These calculated values have been blurred a little, so none is exact

approximate HSE06 gives a single H interstitial in the first coordination shell of a vacant O site in polar orthorhombic HfO2 a binding energy evaluated at the conduction band's bottom of 0.22 eV.